Neural-network predictions for known or invented materials (not first-principles results).

ML-DFT-r2SCAN gives AlSb(001) covered by WP₂ an interfacial energy γ of 1.37 J/m2.
ML-DFT-r2SCAN gives BP(001) covered by TiN an interfacial energy γ of 1.87 J/m2.
ML-DFT-r2SCAN predicts that ZnO(0001̄) covered by OsB₂ has an interfacial energy γ of 0.85 J/m2.
ML-DFT-r2SCAN predicts that Ta2Si on Cd2SeTe(110) has an interfacial energy γ of 1.38 J/m2.
ML-DFT-r2SCAN predicts that diamond(111) covered by ZrC has an interfacial energy γ of 3.56 J/m2.
ML-DFT-r2SCAN predicts that Mg2La on SiGe(001) has an interfacial energy γ of -0.68 J/m2.
ML-DFT-r2SCAN predicts that β-Ga₂O₃(010) covered by Nb₃Ge has an interfacial energy γ of 0.57 J/m2.
ML-DFT-r2SCAN predicts that Si(001) covered by PtCoO₂ has an interfacial energy γ of -4.82 J/m2.
ML-DFT-r2SCAN gives O-terminated diamond(001) covered by AuSb₂ an interfacial energy γ of -0.96 J/m2.
ML-DFT-r2SCAN gives Hf3Si2 on AlAs(001) an interfacial energy γ of 0.81 J/m2.
ML-DFT-r2SCAN predicts that β-Ga₂O₃(001) covered by TiSb₂ has an interfacial energy γ of -1.11 J/m2.
ML-DFT-r2SCAN predicts that RhBi on β-Ga2O3(001) has an interfacial energy γ of 1.42 J/m2.
ML-DFT-r2SCAN predicts that ZrNi on Si(111), with segregated Se has an interfacial energy γ of -0.54 J/m2.
ML-DFT-r2SCAN predicts that BP(110) covered by AuPb₂ has an interfacial energy γ of 1.68 J/m2.
ML-DFT-r2SCAN gives AlGaN₂(0001̄) covered by AuSb₂ an interfacial energy γ of 1.94 J/m2.
ML-DFT-r2SCAN gives LaIr2 on AlSb(001) an interfacial energy γ of 0.25 J/m2.
ML-DFT-r2SCAN predicts that AlGaAs₂(001) covered by PdGa has an interfacial energy γ of 1.03 J/m2.
ML-DFT-r2SCAN predicts that diamond(111) covered by ZrRu has an interfacial energy γ of 3.00 J/m2.
ML-DFT-r2SCAN gives Hf2Ga3 on Si(001) an interfacial energy γ of 0.85 J/m2.
ML-DFT-r2SCAN gives Nb3Te on InGaAs2(110) an interfacial energy γ of 0.50 J/m2.
ML-DFT-r2SCAN gives BP(001) covered by Ni₃Si an interfacial energy γ of 1.33 J/m2.
ML-DFT-r2SCAN predicts that α-Ga₂O₃(0001) covered by Zr₂Rh has an interfacial energy γ of -4.67 J/m2.
ML-DFT-r2SCAN predicts that ZnO(0001) covered by HfSn has an interfacial energy γ of -3.23 J/m2.
ML-DFT-r2SCAN gives Nb3Sn on Ge(111) an interfacial energy γ of 0.43 J/m2.
ML-DFT-r2SCAN gives CdS(101̄0) covered by PtBi an interfacial energy γ of 0.58 J/m2.
ML-DFT-r2SCAN predicts that H-terminated diamond(111) covered by VN has an interfacial energy γ of 0.35 J/m2.
ML-DFT-r2SCAN gives Cr3Ge on CdSe(0001) an interfacial energy γ of 1.38 J/m2.
ML-DFT-r2SCAN gives NbAl3 on Ge(001) an interfacial energy γ of 1.28 J/m2.
ML-DFT-r2SCAN gives AlGaAs₂(110) covered by Os an interfacial energy γ of 1.86 J/m2.
ML-DFT-r2SCAN gives BeTe(001) covered by YAs an interfacial energy γ of 0.21 J/m2.
ML-DFT-r2SCAN gives 6H-SiC(0001) covered by HfMo₂ an interfacial energy γ of 0.50 J/m2.
ML-DFT-r2SCAN predicts that AlGaAs₂(001) covered by Pd₃B has an interfacial energy γ of 0.42 J/m2.